Machine-learning estimates for known or invented materials.

Pt(111) bonded to NaTaO₃(001) (orthorhombic perovskite type); ML-r2SCAN+rVV10 with HSE06 band edges; electron barrier 0.95 eV
rhombohedral PaThTe₄Cl₄ in R3; ML-r2SCAN+rVV10; mean electron effective mass 3.8 m_e
orthorhombic CaGeO₃ (calcium metagermanate) in Pnma, N replacing O; an ML model of the study of a defect (r2SCAN, against HSE06's band edges) (remark: further charges may be stable); defect's formation energy in mid-gap, under the growth that favours it 3.20 eV
Ti3HN in Pm-3m; ML-r2SCAN, quasi-harmonic to first order; mean linear thermal expansion at 300 K by r2SCAN 6.1 10⁻⁶/K